However they are worded, all statements below give machine-learned estimates of the named method's results, not calculations or measurements. Some random noise has been added.

Method: ML-predicted r2SCAN; property: solute segregation energy (energy with the dopant at its preferred interface site less that with it in the semiconductor); structure: a single Au interstitial located at the Si(111)/Pb (fcc) boundary (remark: an idealized interface); value: -2.7 eV.
This section concerns a single S interstitial in the interfacial region of Os (hcp)/Si(110) (remark: an idealized interface), whose best-site segregation energy in ML-predicted r2SCAN is -2.21 eV.
This section concerns the Co(0001)-on-X2 oxyorthosilicate-type Y2SiO5(-111) interface carrying 11.9 C atoms per square nanometre (remark: this method failed a lab check: a work of adhesion's change between two substrates), whose relaxed interfacial work of separation in ML-predicted r2SCAN+rVV10 is 1.1 J/m².
With the ML-predicted r2SCAN+rVV10 functional, the relaxed separation energy per unit area for the Sn(100)/Ti-ended 312 MAX-type Ti3SiC2(0001) stack with 10.3 atoms of O per square nanometre between the layers (remark: this method has passed no lab check, and failed one on pairs that react) works out to 0.7 J/m².
The pair dissociation energy (energy needed to split the neutral pair into isolated neutral defects) that ML-predicted HSE06 assigns to the Pt_Ge substitutional defect in the first coordination shell of In substituting for Si in SiGe, ordered as zinc blende (the real alloy is random) is 0.6 eV.
When substitutional In at the Si(111) face beneath a layer of NbB (remark: an idealized interface) is treated with ML-predicted r2SCAN, the interfacial segregation energy is -1.06 eV.
The ML-predicted r2SCAN functional places the relaxed separation energy per unit area for Mg(0001) on W-ended W2B(001) (CuAl2 structure) with 4.9e14 atoms/cm² of S trapped beneath the film (remark: not checked against measurements) at about 1.2 J/m2.
Entry for Cr(110) on TaN-ended TaN(11-21) (ε-TaN structure) with a sheet density of 4.3e14 B atoms per cm² where the two meet (remark: not checked against measurements): ML-predicted r2SCAN separation energy per unit area (after relaxation, impurity kept on the side that minimizes the energy) = about 3.7 J/m².
Question: For a complex of one Ta atom in place of a host Al atom and Br on the As sublattice at nearest-neighbour separation in AlAs (remark: all defects neutral), what is the pair binding energy in ML-predicted HSE06? Answer: 0.2 eV.
For reference, the ML-predicted r2SCAN dopant segregation energy (best interface site relative to the semiconductor interior, negative if the interface is preferred) for the TiAl2/Si(111) interface with the C_Si substitutional defect (remark: an idealized interface) is about -1.4 eV.
Density functional theory with ML-predicted HSE06 puts the binding energy (energy released when two neutral defects form a neutral pair) for Te at a site normally held by N as a nearest neighbour of interstitial Cu in GaN at 0.4 eV.
